A fitted model's guesses (not simulated directly):

We ran ML-r²SCAN shifted to the HSE06 gap on MgSrPH in R-3m, rhombohedral and found that its predicted absorption onset relative to the band gap is 0.783 eV.

When Tl5PaRb3KSe15O4 in P2/m, monoclinic is calculated with ML-r²SCAN shifted to the HSE06 gap + SOC, the predicted absorption onset relative to the band gap is 0.164 eV.

We ran ML-r²SCAN shifted to the HSE06 gap on Ru2Cr2MgCaO12 in P-31c, trigonal and found that its predicted absorption onset relative to the band gap is 0.041 eV.

We ran ML-r²SCAN shifted to the HSE06 gap on Tl6MoO12 in P1 and found that its predicted absorption onset relative to the band gap is 0.431 eV.

We ran ML-r²SCAN shifted to the HSE06 gap on the potassium vanadium nitride KVN2 in Fd-3m, cubic and found that its predicted absorption onset relative to the band gap is 0.004 eV.

When GaBa2Si5N9 in P1, triclinic is calculated with ML-r²SCAN shifted to the HSE06 gap, the predicted absorption onset relative to the band gap is 0.426 eV.

We ran ML-r²SCAN+rVV10 shifted to the HSE06 gap on C6H8FBrO2 in P-1, triclinic and found that its predicted absorption onset relative to the band gap is 0.090 eV.

When the tin thallium fluoride SnTl2F8 in C2/c, monoclinic is calculated with ML-r²SCAN+rVV10 shifted to the HSE06 gap, the predicted absorption onset relative to the band gap is 0.312 eV.

When the rubidium copper hafnium sulfide Rb2Cu2HfS4 in C222, orthorhombic is calculated with ML-r²SCAN+rVV10 shifted to the HSE06 gap, the predicted absorption onset relative to the band gap is 0.386 eV.

We ran ML-r²SCAN+rVV10 shifted to the HSE06 gap on NiTlSbCl6 in P312, trigonal and found that its predicted absorption onset relative to the band gap is 0.124 eV.

We ran ML-r²SCAN shifted to the HSE06 gap on Sr3Si4P6 in P2_1/m, monoclinic and found that its predicted absorption onset relative to the band gap is 1.018 eV.

When the thallium zinc bromide Tl4ZnBr6 in P4/mnc, tetragonal is calculated with ML-r²SCAN+rVV10 shifted to the HSE06 gap, the predicted absorption onset relative to the band gap is 0.312 eV.

We ran ML-r²SCAN shifted to the HSE06 gap + SOC on Cs6PtF8 in R-3 and found that its predicted absorption onset relative to the band gap is 0.332 eV.

When the lithium barium niobium oxide LiBaNbO4 in Pnma, orthorhombic is calculated with ML-r²SCAN+U shifted to the HSE06 gap, the predicted absorption onset relative to the band gap is 0.210 eV.

When the sodium manganese fluoride Na2MnF6 in P4_2/mnm, tetragonal is calculated with ML-r²SCAN+U shifted to the HSE06 gap, the predicted absorption onset relative to the band gap is 0.238 eV.

When the scandium gallium chromium sulfide Sc2GaCrS6 in R3, rhombohedral is calculated with ML-r²SCAN shifted to the HSE06 gap, the predicted absorption onset relative to the band gap is 0.221 eV.